Properties predicted by machine learning for known or invented materials (not first-principles results).

When NbCrN on GaN(000-1) is calculated with ML-r2SCAN with HSE06 band edges (remark: this method failed a lab check), the n-type Schottky barrier is 0.89 eV. We ran an ML model of a dielectric-dependent hybrid with spin–orbit coupling on La0.5Y0.5Al0.75Sc0.25O3/NaNbO3 on PrScO3(001) (remark: this method failed a lab check) and found that its ΔE<sub>c</sub> (NaNbO<sub>3</sub> relative to La<sub>0.5</sub>Y<sub>0.5</sub>Al<sub>0.75</sub>Sc<sub>0.25</sub>O<sub>3</sub>) is -3.16 eV. When SnAs2 (space group R3m) is calculated with ML-r2SCAN+rVV10, the Drude plasma frequency is 3.81 eV. When the LaScO<sub>3</sub>–CaHf<sub>x</sub>Ge<sub>1−x</sub>O<sub>3</sub> (x = 0.75) heterointerface grown on Ba<sub>0.5</sub>Pb<sub>0.5</sub>Sn<sub>0.5</sub>Ti<sub>0.5</sub>O<sub>3</sub>(001) is calculated with an ML model of a dielectric-dependent hybrid with spin–orbit coupling (remark: this method failed a lab check), the ΔE<sub>c</sub> (CaHf<sub>0.75</sub>Ge<sub>0.25</sub>O<sub>3</sub> relative to LaScO<sub>3</sub>) is -0.19 eV.